Estimated by a model fitted to DFT

## tetragonal SrTiO3 in I4/mcm, substitutional Mo on the Sr site paired with Ta at a site normally held by Sr at nearest-neighbour distance
estimated HSE06 results
binding energy (positive if they attract) (between neutral defects): 0.51 eV

## zinc-blende ZnS, nearest-neighbor pair of a vacant zinc site and a N_S substitution
estimated HSE06 results
complex binding energy for total charge -1: 0.42 eV

## wurtzite GaN, Hf on the Ga sublattice immediately neighbouring the Sn-on-Ga substitution
ML-HSE06 results
binding energy in the neutral charge state: -0.31 eV

## β-Ga2O3, substitutional Zn on the Ga sublattice beside Mn at a Ga site
surrogate HSE06 results
fixed-charge binding energy (q = +1): 0.63 eV

## cubic BN, C_B substitution next to I at a N site
ML-HSE06 results
binding energy (positive if they attract) (C_B(-1) + I_N(0) → C_B–I_N(-1)): 2.82 eV

## quartz-type GeO2, vacant Ge site in the first coordination shell of C on the O sublattice
ML-estimated HSE06 results
binding energy of the complex formed via C_O(0) + v_Ge(-2) → C_O–v_Ge(-2): 3.76 eV

## α-SnO, Sr_Sn-F_i complex
ML-estimated HSE06 results
binding energy evaluated at the conduction band's bottom: 0.55 eV

## 4H-SiC, first-neighbour pair formed by Ni at a site normally held by Si and a single Cl atom replacing Si
ML-estimated HSE06 results
binding energy with pair and constituents neutral: 2.51 eV